| crystal | symmetry | system | theory | remark | result |
|---|---|---|---|---|---|
| cubic Ga1 In2 Pd6 | Fm$\bar{3}$m, cubic | - | ML-r²SCAN | - | estimated band gap 0.00 eV |
| cubic YIr$_{2}$ (100)/tetragonal cadmium tin phosphide (110) contact | - | - | ML-r2SCAN+rVV10 with HSE06 band edges | this method failed a lab check | electron barrier 0.37 eV |
| cubic O3 Sc2 | Ia$\bar{3}$, cubic | Zn dopant on a Sc site, defect formation energy minimized over growth conditions | ML-r2SCAN with HSE06 band edges | further charges may be stable | formation energy with Fermi level in mid gap 0.30 eV |
| ScNbO3 | P-1 | neutral O vacancy, O-rich | ML-r²SCAN | - | defect formation energy 6.08 eV |